Estimates from a network trained on simulations for known or invented materials (not first-principles results)

amorphous Al87Ti7Sr6 oxide / ML-r2SCAN+rVV10 (remark: a learned potential made the glass) / elastic modulus 144 GPa
F-43m ZnS(110) on Pm-3m Mg3NF3(100) / ML-r2SCAN+rVV10 (remark: this method failed a lab check) / W_sep 0.56 J/m²
Cs5KTi2O7 (Pc) / ML-r2SCAN+rVV10 / compression modulus 34.8 GPa
crystalline NbTaC₂/a-Al₂O₃ interface, with 7 O/nm² at the interface / ML-r²SCAN (remark: a learned potential made the glass) / unrelaxed W_sep 1.72 J/m²
α-AlAsO₄, C_As defect / ML-DD-RSH-CAM (remark: further charges may be stable) / acceptor ionization energy (0/-) 4.57 eV
C₄H₄N₄O (P2₁/c, no. 14), carbon–hydrogen anti-site defect pair, charge: 0 / ML-r²SCAN / formation energy of a close antisite pair 1.13 eV
Ba4SnP4 (P42/nmc) / ML-HSE06 / ε∞ 7.48
Cs₂InS₄SnTl (Cm, no. 8) / ML-r²SCAN / predicted band-gap energy 2.06 eV
Sb₃ScSr₃(111) slab (P2₁/c, no. 14) / ML-RPBE / DFT-RPBE OH adsorption energy -1.09 eV
amorphous (P₂O₅)₀.₃₁₆(HfO₂)₀.₃₈₂(SiO₂)₀.₃₀₃ / ML-r2SCAN+rVV10 (remark: a learned potential made the glass) / energy of formation from the elements -2.89 eV atom⁻¹
Ba₄Ge₂N₅NaO (P1, no. 1) / ML-r²SCAN / compression modulus 66 GPa
N₅WY₃ (P4̄3m, no. 215) / ML-r²SCAN / modulus of elasticity in shear 61 GPa
amorphous Ga₇Si₁₀Sb₃₁Se₅₂ (at.%) / ML-r2SCAN+D3 (remark: a learned potential made the glass) / form. energy -0.25 eV atom⁻¹
LiCd2GaTe4 (I-42m), temperature: 300 / ML-r2SCAN+rVV10 / direction-averaged phonon thermal conductivity of the isotopically pure crystal at 300 K from the Boltzmann transport equation with r2SCAN 3.8 W/m·K
Ba₈CaO₂₄Sr₃W₄ (P1̄, no. 2) / ML-r²SCAN / predicted band-gap energy 3.33 eV
O₆SiTi₂(101̄3) slab (P6₄22, no. 181) / ML-r2SCAN+D4 / VBM depth below vacuum 7.76 eV
ScMoS3 (Cmcm), at 300 K / ML-r²SCAN / κL (isotopically pure) 6.9 W/m·K
Pt2Ge on GaAs(110) / ML-r2SCAN with HSE06 band edges (remark: this method failed a lab check) / barrier height ΦBn 0.72 eV
crystalline zinc/a-HfSiO₄ interface / ML-r²SCAN (remark: a learned potential made the glass; this method failed a lab check) / effective work function (EWF) 4.25 eV
BeCl₂HK (Pnma, no. 62), evaluated at temperature T = 300 K / ML-r²SCAN / κL (isotopically pure) 1.04 W/m·K
CrMgO₆Si₂ (C2/c, no. 15), evaluated at temperature T = 300 K / ML-r2SCAN+U / κL (isotopically pure) 7.7 W/m·K
BaAsSe3 (P21/c), C on Se's site / ML-r2SCAN+rVV10 with HSE06 band edges (remark: further charges may be stable) / acceptor ionization energy (0/-) 1.57 eV
Dy(HCO₂)₃ (R3m, no. 160) / ML-r²SCAN / electron effective mass m* 1.33 mₑ
AuGaO₅Si (Pmma, no. 51) / ML-r2SCAN+rVV10 / modulus of elasticity in shear 45.0 GPa
IrTe2 on ZnTe(110) / ML-r²SCAN / specific interfacial energy 0.77 J/m²
Ag₃RbS₂ (C2/m, no. 12), Hᵢ defect / an ML model of the study of a defect (r2SCAN, against HSE06's band edges) (remark: further charges may be stable) / defect formation energy at mid-gap under the most favorable growth conditions 1.05 eV
KHf3Tl4 (P4/mmm) / ML-r²SCAN / modulus of elasticity in shear 20.8 GPa
C15 HfMo₂(100) on a hexagonal lithium peroxide (101̄2) substrate / ML-r2SCAN+rVV10 (remark: this method failed a lab check) / W_sep 6.96 J/m²
Se₂SnSr (Pmn2₁, no. 31) / ML-HSE06 / ε∞ 10.2
Cl₃IrTe₆ (P2₁, no. 4) / ML-r2SCAN+rVV10 / electron effective mass m* 0.82 mₑ
Al₀.₃₇₅Ga₀.₆₂₅As₀.₃₇₅P₀.₆₂₅/gallium phosphide grown on Al₀.₅₆₂₅Ga₀.₄₃₇₅P(001) / ML-HSE06+SOC (remark: this method failed a lab check) / conduction band offset (GaP relative to Al₀.₃₇₅Ga₀.₆₂₅As₀.₃₇₅P₀.₆₂₅) 0.18 eV
CdHLiSe₄Si(101) slab (P2₁, no. 4) / ML-r2SCAN+D4 / VBM depth below vacuum 5.73 eV